1. Cd4BeSe5 (I-4), Cr on Cd's site, in the growth that favours it most: ML-r2SCAN+rVV10 with HSE06 band edges (remark: further charges may be stable) E_f(q = +2, EF = E_VBM) 0.16 eV
2. Na3SbO3 (I-43m), N on O's site, in the growth that favours it most: ML-r2SCAN with HSE06 band edges (remark: further charges may be stable) E_f(q = +2, EF = E_VBM) 1.50 eV
3. Cu2CdGeTe3S (P21/c), Te vacancy, in the growth that favours it most: ML-r2SCAN with HSE06 band edges (remark: further charges may be stable) E_f(q = +2, EF = E_VBM) 1.83 eV
4. C1 O28 Si7 Y8 (Cm), N_O center, at the chemical potential limit most favorable to the defect: ML-r2SCAN with HSE06 band edges (remark: further charges may be stable) E_f(q = +2, EF = E_VBM) 0.55 eV
5. Zn4TeS3 (P-43m), N on S's site, in the growth that favours it most: ML-r2SCAN with HSE06 band edges (remark: further charges may be stable) E_f(q = +2, EF = E_VBM) 3.09 eV
6. lanthanum tantalate (LaTaO4) (I4_1/amd), Ta_i center, at the chemical potential limit most favorable to the defect: ML-r2SCAN with HSE06 band edges (remark: further charges may be stable) E_f(q = +2, EF = E_VBM) -3.71 eV
7. Eu1 Ge1 Li2 S2 Se2 (C2), Ge_i center, at the chemical potential limit most favorable to the defect: ML-r2SCAN+rVV10 with HSE06 band edges (remark: further charges may be stable) E_f(q = +2, EF = E_VBM) 0.79 eV
8. magnesium beryllium selenide (Mg3BeSe4) (P-43m), Se_Mg center, at the chemical potential limit most favorable to the defect: ML-r2SCAN+rVV10 with HSE06 band edges (remark: further charges may be stable) E_f(q = +2, EF = E_VBM) 0.12 eV